Estimates, from a fitted model

Lab notebook, p. 12: hexagonal La₀.₇Zr₄.₃Cu₀.₉₅₃Sn₃ (P6₃/mcm), ML-estimated lattice constant a = 6.3 Å